# Estimates from a network trained on simulations

With ML-r2SCAN, we obtain for Pd$_5$PtBi$_2$ (Pbam, orthorhombic) a heat of formation of -0.20 eV per atom.